At the ML-r²SCAN with HSE06 band edges level, a CaAg/AlN(0001) Schottky contact (remark: this method failed a lab check) shows an n-SBH of 2.25 eV.

According to ML-r²SCAN with HSE06 band edges, a Zr₅Si₃/GaN(101̄0) Schottky contact (remark: this method failed a lab check) has an n-SBH of 0.80 eV.

According to ML-r²SCAN with HSE06 band edges, a Rh/β-Ga₂O₃(100) Schottky contact (remark: this method failed a lab check) has an n-SBH of 0.70 eV.

At the ML-r²SCAN with HSE06 band edges level, Na on diamond(110) (remark: this method failed a lab check) shows an n-SBH of 3.69 eV.

At the ML-r²SCAN with HSE06 band edges level, ScGa2 on Ga2AsP(001) (remark: this method failed a lab check) shows an n-SBH of 0.85 eV.

According to ML-r²SCAN with HSE06 band edges, a TiPdGe/BeTe(001) Schottky contact (remark: this method failed a lab check) has an n-SBH of 1.77 eV.

At the ML-r²SCAN with HSE06 band edges level, an Er₅Si₃/Si(110) Schottky contact (remark: this method failed a lab check; 4f levels left out) shows an n-SBH of 0.36 eV.

According to ML-r²SCAN with HSE06 band edges, a FePt₃/4H-SiC(0001) Schottky contact (remark: this method failed a lab check) has an n-SBH of 1.93 eV.

According to ML-r²SCAN with HSE06 band edges, a ScRu/4H-SiC(0001̄) Schottky contact (remark: this method failed a lab check) has an n-SBH of 1.89 eV.

At the ML-r²SCAN with HSE06 band edges level, an YPt₃/GaP(001) Schottky contact (remark: this method failed a lab check) shows an n-SBH of 1.15 eV.

According to ML-r²SCAN with HSE06 band edges, a LaIr₂/InP(001) Schottky contact (remark: this method failed a lab check) has an n-SBH of 0.14 eV.

At the ML-r²SCAN with HSE06 band edges level, a TaRh₃/AlP(110) Schottky contact (remark: this method failed a lab check) shows an n-SBH of 0.75 eV.